A fitted model's guesses for real and hypothetical materials:

[ML-r2SCAN with HSE06 band edges] ScNi5/AlGaN2(0001) (remark: this method failed a lab check): n-type Schottky barrier height = 2.14 eV
[ML-r2SCAN with HSE06's shift] amorphous TiO2-HfO2-La2O3 (22.1 mol% HfO2 and 10.5 mol% La2O3, balance TiO2) (remark: a learned potential made the glass; this method failed a lab check): predicted Eg (Tauc) = 4.25 eV
[ML-r2SCAN+rVV10] Ga2ScO [R-3m]: K0 = 96 GPa
[ML-r2SCAN+rVV10 with HSE06 band edges] BiSb3Te6 [R-3m], Te_Bi (remark: further charges may be stable): (1+/0) level relative to the valence band maximum = 0.39 eV